Estimated by a model fitted to DFT

| Compound | Case | Method | Remark | Result |
|---|---|---|---|---|
| 4H-SiC | O on Si's site next to Sc on C's site | ML-estimated HSE06 | shallow levels aren't counted | distance of the +2/+1 level below the conduction band 2.55 eV |
| polar orthorhombic HfO2 | W_Hf substitutional defect and W substituting for Hf on neighbouring sites | ML-predicted HSE06 | shallow levels aren't counted | +1/0 level below the conduction band minimum 2.52 eV |